# Learned estimates of DFT results for real and hypothetical materials (not simulated directly)

Calculations on non-crystalline AsSbSe (atomic ratio As:Sb:Se = 44:24:32) with ML-HSE06 hybrid DFT (remark: a learned potential made the glass) yield a predicted gap without tail states of 1.6 eV. Calculations on non-crystalline Mg–Ta–O–N (47.9 at.% Mg, 3.6 at.% Ta, 31.5 at.% O and 17 at.% N) with ML-HSE06 hybrid DFT (remark: a learned potential made the glass) yield a predicted gap with tail states of 3.0 eV. Calculations on non-crystalline GeSiSeS (atomic ratio Ge:Si:Se:S = 26:20:26:28) with ML-HSE06 hybrid DFT (remark: a learned potential made the glass) yield a predicted gap without tail states of 2.3 eV. With ML-HSE06 hybrid DFT, we obtain for non-crystalline GeAsSe (atomic ratio Ge:As:Se = 9:21:70) (remark: a learned potential made the glass) a predicted gap without tail states of 2.3 eV. With ML-HSE06 hybrid DFT, we obtain for non-crystalline GaSiS (atomic ratio Ga:Si:S = 28:16:56) (remark: a learned potential made the glass) a predicted gap without tail states of 3.0 eV. Calculations on non-crystalline Al–Ta–Y–O–N (14.7 at.% Al, 14.3 at.% Ta, 5.9 at.% Y, 61.8 at.% O and 3.3 at.% N) with ML-HSE06 hybrid DFT (remark: a learned potential made the glass) yield a predicted gap with tail states of 4.5 eV. Calculations on non-crystalline GeTeSe (atomic ratio Ge:Te:Se = 21:24:55) with ML-HSE06 hybrid DFT (remark: a learned potential made the glass) yield a predicted gap without tail states of 1.9 eV. With ML-HSE06 hybrid DFT, we obtain for non-crystalline SnGaAsTeSe (atomic ratio Sn:Ga:As:Te:Se = 25:20:10:35:10) (remark: a learned potential made the glass) a predicted gap without tail states of 1.5 eV. Calculations on non-crystalline GeSbS (atomic ratio Ge:Sb:S = 22:24:54) with ML-HSE06 hybrid DFT (remark: a learned potential made the glass) yield a predicted gap without tail states of 2.2 eV. Calculations on non-crystalline GeSiAsTeSe (atomic ratio Ge:Si:As:Te:Se = 14:15:16:41:14) with ML-r2SCAN+D3 (remark: a learned potential made the glass) yield a predicted gap without tail states of 1.2 eV. With ML-HSE06 hybrid DFT, we obtain for non-crystalline SbSeS (atomic ratio Sb:Se:S = 12:8:80) (remark: a learned potential made the glass) a predicted gap without tail states of 2.4 eV. With ML-HSE06 hybrid DFT, we obtain for non-crystalline Si–Al–Sc–O (20.8 at.% Si, 10.8 at.% Al, 4.3 at.% Sc and 64.2 at.% O) (remark: a learned potential made the glass) a predicted gap with tail states of 5.7 eV. With ML-r2SCAN meta-GGA, we obtain for amorphous Mg56Si33Y11 oxynitride with 36% N (remark: a learned potential made the glass) a predicted gap with tail states of 3.0 eV. Calculations on non-crystalline Ta–Ge–O (24.3 at.% Ta, 5 at.% Ge and 70.7 at.% O) with ML-HSE06 hybrid DFT (remark: a learned potential made the glass) yield a predicted gap with tail states of 4.6 eV. Calculations on non-crystalline Sr–Si–Al–Ti–O (18.1 at.% Sr, 14.1 at.% Si, 5.6 at.% Al, 2.4 at.% Ti and 59.7 at.% O) with ML-HSE06 hybrid DFT (remark: a learned potential made the glass) yield a predicted gap with tail states of 5.0 eV. With ML-HSE06 hybrid DFT, we obtain for non-crystalline GeTeSe (atomic ratio Ge:Te:Se = 7:9:84) (remark: a learned potential made the glass) a predicted gap without tail states of 2.0 eV. With ML-r2SCAN+D3, we obtain for non-crystalline SrSe (atomic ratio Sr:Se = 17:83) (remark: a learned potential made the glass) a predicted gap without tail states of 1.5 eV. With ML-r2SCAN+D3, we obtain for non-crystalline GeAsS (atomic ratio Ge:As:S = 25:16:59) (remark: a learned potential made the glass) a predicted gap without tail states of 2.1 eV. With ML-HSE06 hybrid DFT, we obtain for amorphous Y55Al29Si16 oxide (remark: a learned potential made the glass) a predicted gap with tail states of 5.3 eV. With ML-r2SCAN meta-GGA, we obtain for non-crystalline Si–Ta–Y–O (27.5 at.% Si, 3.3 at.% Ta, 2.3 at.% Y and 66.8 at.% O) (remark: a learned potential made the glass) a predicted gap with tail states of 4.4 eV. With ML-HSE06 hybrid DFT, we obtain for non-crystalline Si–Al–Sr–O–N (32.3 at.% Si, 4.1 at.% Al, 1.1 at.% Sr, 43.7 at.% O and 18.7 at.% N) (remark: a learned potential made the glass) a predicted gap with tail states of 4.7 eV. With ML-HSE06 hybrid DFT, we obtain for amorphous Ge22S15Se63 (remark: a learned potential made the glass) a predicted gap without tail states of 2.5 eV. With ML-HSE06 hybrid DFT, we obtain for amorphous Sb30As30Si5Se35 (remark: a learned potential made the glass) a predicted gap without tail states of 1.7 eV. Calculations on non-crystalline GaSiSbTeS (atomic ratio Ga:Si:Sb:Te:S = 19:11:26:31:13) with ML-r2SCAN+D3 (remark: a learned potential made the glass) yield a predicted gap without tail states of 1.3 eV.